{"compound": "Cd3ZnS4", "space_group": "P-43m", "system": "P on S's site", "method": "ML-HSE06 hybrid DFT", "remark": "further charges may be stable", "transition level above valence band (0/-1) [eV]": 0.97}
{"compound": "SrCuSbOSe₂", "space_group": "P2₁/m", "system": "fluorine on the oxygen site", "method": "ML-r2SCAN with HSE06 band edges", "remark": "further charges may be stable", "transition level above valence band (0/-1) [eV]": 1.37}
{"compound": "orthorhombic perovskite KCaF₃", "system": "sulfur on the fluorine site", "method": "ML-DD-RSH-CAM", "remark": "further charges may be stable", "transition level above valence band (0/-1) [eV]": 7.70}
{"compound": "Ag2ZnSiS4", "space_group": "I-4", "system": "Ag vacancy", "method": "ML-HSE06 hybrid DFT", "remark": "further charges may be stable", "transition level above valence band (0/-1) [eV]": 0.13}
{"compound": "TmPtSb", "space_group": "F4̄3m", "system": "germanium on the antimony site", "method": "ML-HSE06 hybrid DFT", "remark": "further charges may be stable; 4f levels left out", "transition level above valence band (0/-1) [eV]": 0.00}
{"compound": "As₂O₃(SeO₄)₂", "space_group": "C2/c", "system": "arsenic self-interstitial", "method": "ML-HSE06 hybrid DFT", "remark": "further charges may be stable", "transition level above valence band (0/-1) [eV]": 3.34}
{"compound": "Li3HoP2", "space_group": "P-3m1", "system": "Ho vacancy", "method": "ML-r2SCAN with HSE06 band edges", "remark": "further charges may be stable; 4f levels left out", "transition level above valence band (0/-1) [eV]": 0.00}
{"compound": "CdBe₇O₈", "space_group": "F4̄3m", "system": "beryllium vacancy defect", "method": "ML-HSE06 hybrid DFT", "remark": "further charges may be stable", "transition level above valence band (0/-1) [eV]": 1.00}